# Output of a DFT surrogate for possibly hypothetical materials (not first-principles results)

We ran ML-DFT (r2SCAN) on HfMnPdAl [I4̄] and found that its spin polarization at E_F is -14 %.